Please note that all values here are machine-learned estimates of the indicated method's results, not actual calculations or measurements. Some random noise has been added.

When an interface holding chlorine at an areal density of 10.9 nm^-2 between In(101) and rock salt-type ZrC(001) (remark: this method has passed no lab check, and failed one on pairs that react) is treated with ML-predicted r²SCAN+rVV10, the work of separation (relaxed, with the impurity staying on whichever surface gives the lower energy) is 0.57 J m-2.
Turning to Si-terminated FeSi-type CoSi(111) coated with Mo(110), with nitrogen at an areal density of 8.0 nm^-2 at the boundary (remark: not checked against measurements), the ML-predicted DFT (r2SCAN) work of separation amounts to 2.4 J m-2.
We report the ML-predicted DFT (r2SCAN) relaxed separation energy per unit area for rock salt-type TiN(110) covered first with 3.4e14 atoms/cm² of boron and then with Ta(110) (remark: not checked against measurements) as about 3.81 J m-2.
Going by ML-predicted hybrid DFT (HSE06), the pair dissociation energy (energy needed to split the neutral pair into isolated neutral defects) for the Mo vacancy adjacent to the As_Mo substitutional defect in single-layer MoSe2 should be 1.4 eV.
This section concerns tungsten at an interstitial site at the boundary between SiGe(100) and a film of Ru (remark: an idealized interface), whose interface segregation energy (lowest-energy interface site minus semiconductor bulk site) in ML-predicted DFT (r2SCAN) is about -3.1 eV.
The short answer is that the ML-predicted r²SCAN+rVV10 relaxed adhesion energy (work per area to split the interface, minimized over which surface keeps the impurity) for an interface holding hydrogen at a coverage of 0.30 ML between Pd(001) and rock salt-type MgO(110) (remark: this method failed a lab check: a work of adhesion's change between two substrates) is 2.0 J m-2.
With the ML-predicted hybrid DFT (HSE06) functional, the binding energy (neutral defects, positive means attraction) for H on Si's site next to interstitial Mn in diamond cubic Si (Fd-3m) works out to 2.7 eV.
As for the Mo_i defect at the buried interface of PtGe2 (CaCl2 type)-covered Si(110) (remark: an idealized interface), the interfacial segregation energy with ML-predicted DFT (r2SCAN) comes out at -1.77 eV.
Turning to CuAu(101) on TiSi2(111) (C54 type) with magnesium at a dose of 8.9e14 cm^-2 where the two meet (remark: not checked against measurements), the ML-predicted DFT (r2SCAN) relaxed adhesion energy (work per area to split the interface, minimized over which surface keeps the impurity) amounts to 1.4 J m-2.
Our ML-predicted hybrid DFT (HSE06) estimate of the complex binding energy (neutral defects, positive means attraction) for the vacancy-platinum pair (Vac_Ga–Pt_i) in monoclinic Ga2O3 is 10.1 eV.
If you need the solute segregation energy (energy with the dopant at its preferred interface site less that with it in the semiconductor) for the Mo (bcc)/SiGe(100) interface with an interstitial fluorine atom (remark: an idealized interface), ML-predicted DFT (r2SCAN) gives -1.1 eV.
The short answer is that the ML-predicted hybrid DFT (HSE06) association energy (neutral pair from neutral constituents, energy released on pairing) for a vacancy of In next to F on P's site in zinc-blende InP (F-43m) is 3.1 eV.
For a system consisting of a cluster of three N and one Be substituted next to a vacancy in elemental silicon (Si), the ML-predicted hybrid DFT (HSE06) total binding energy (fully separated minus clustered, neutral charge states throughout) is 8.9 eV.
For the complex binding energy for neutral defects (positive means attraction) of the O-C pair (O(i)–C(Ge)) in zinc blende SiGe (F-43m, No. 216, atomically ordered alloy), ML-predicted hybrid DFT (HSE06) yields about 0.42 eV.
We report the ML-predicted hybrid DFT (HSE06) binding energy (positive if they attract) (between neutral defects) for a nearest-neighbor F_i–Ba_Ga pair in gallium monoarsenide as 1.3 eV.
If ML-predicted hybrid DFT (HSE06) is used for a cluster of three Te substituted next to a vacancy in Ge, the resulting total binding energy (fully separated minus clustered, neutral charge states throughout) is 7.0 eV.
System: the Sn(100)/MnP-type PtSi(111) interface with 1.21 ML of boron (remark: this method has passed no lab check, and failed one on pairs that react); functional: ML-predicted r²SCAN+rVV10; separation energy per unit area (after relaxation, impurity kept on the side that minimizes the energy): about 1.3 J m-2.
